Predictions of a model fitted to DFT for known or invented materials (not first-principles results):

crystal, method, remark, E [GPa]
amorphous Si52Fe24La20B4 oxynitride with 45% N, ML-r2SCAN+rVV10, a learned potential made the glass, 109
amorphous B0.59Ba0.41 (ρ = 2.292 g/cm³), ML-r2SCAN+rVV10, a learned potential made the glass, 39.6
amorphous Ta85Ge15 oxide, ML-r2SCAN+rVV10, a learned potential made the glass, 89
amorphous Zr83Sc17 oxide, ML-r2SCAN+rVV10, a learned potential made the glass, 141
"amorphous aluminum barium oxynitride (Ba/(Al+Ba) = 0.43, N/(N+O) = 0.5)", ML-r2SCAN+rVV10, a learned potential made the glass, 76
amorphous Li0.45S0.39Te0.16, ML-r2SCAN+rVV10, a learned potential made the glass, 32.1
"amorphous germanium-nitrogen-hydrogen (44 at.% Ge, 17 at.% N and 39 at.% H, ρ = 2.965 g/cm³)", ML-r2SCAN+rVV10, a learned potential made the glass, 181
"amorphous germanium niobium oxynitride (Nb/(Ge+Nb) = 0.39, N/(N+O) = 0.27)", ML-r2SCAN+rVV10, a learned potential made the glass, 80
amorphous Ta82Ni18, ML-r2SCAN, a learned potential made the glass; the modulus is about 15% above a fully relaxed glass's, 140
amorphous Zr53Sn47 oxide, ML-r2SCAN+rVV10, a learned potential made the glass, 132
amorphous Ba72Ga28 oxide, ML-r2SCAN+rVV10, a learned potential made the glass, 45.5
Ni0.79B0.14Ta0.07 glass, ML-r2SCAN, a learned potential made the glass; the modulus is about 15% above a fully relaxed glass's, 134
amorphous Nb54Ga32Ti14 oxide, ML-r2SCAN+rVV10, a learned potential made the glass, 80
amorphous P67Se33 oxide, ML-r2SCAN+rVV10, a learned potential made the glass, 49.1
Fe0.86P0.11Mo0.03 glass, ML-r2SCAN, a learned potential made the glass; the modulus is about 15% above a fully relaxed glass's, 146
amorphous Sn55Hf42Zr3 oxide, ML-r2SCAN+rVV10, a learned potential made the glass, 136
amorphous Fe37Co16B16Ta31, ML-r2SCAN, a learned potential made the glass; the modulus is about 15% above a fully relaxed glass's, 176
amorphous Ta0.58Ge0.3Hf0.12O2.29, ML-r2SCAN+rVV10, a learned potential made the glass, 84
amorphous Fe0.45P0.37Si0.12Ta0.06, ML-r2SCAN, a learned potential made the glass; the modulus is about 15% above a fully relaxed glass's, 164
amorphous In0.39Ba0.33Pb0.28O1.2, ML-r2SCAN+rVV10, a learned potential made the glass, 43.3
amorphous Hf0.47In0.29Mg0.18Ga0.06O1.64, ML-r2SCAN+rVV10, a learned potential made the glass, 129
amorphous Se0.65Te0.35, ML-r2SCAN+rVV10, a learned potential made the glass, 15.3
amorphous Se0.58Sb0.24W0.18, ML-r2SCAN+rVV10, a learned potential made the glass, 27.6
"amorphous hafnium tantalum silicon oxynitride (Ta/(Hf+Ta+Si) = 0.29, Si/(Hf+Ta+Si) = 0.25, N/(N+O) = 0.5)", ML-r2SCAN+rVV10, a learned potential made the glass, 151
amorphous Ge0.52Te0.35Se0.13, ML-r2SCAN+rVV10, a learned potential made the glass, 31.5
amorphous Al37Ni16W16Mg31, ML-r2SCAN, a learned potential made the glass; the modulus is about 15% above a fully relaxed glass's, 99
amorphous Si67Ca26Al7 oxide, ML-r2SCAN+rVV10, a learned potential made the glass, 69
amorphous Se0.57Te0.23Ti0.2, ML-r2SCAN+rVV10, a learned potential made the glass, 23.8
"amorphous silicon aluminum oxynitride (Al/(Si+Al) = 0.07, N/(N+O) = 0.74)", ML-r2SCAN+rVV10, a learned potential made the glass, 215
"amorphous phosphorus aluminum silicon oxynitride (Al/(P+Al+Si) = 0.24, Si/(P+Al+Si) = 0.15, N/(N+O) = 0.25)", ML-r2SCAN+rVV10, a learned potential made the glass, 95
amorphous Si0.96Mg0.04O1.96, ML-r2SCAN+rVV10, a learned potential made the glass, 70
amorphous As25Te26S16Se33, ML-r2SCAN+rVV10, a learned potential made the glass, 15.8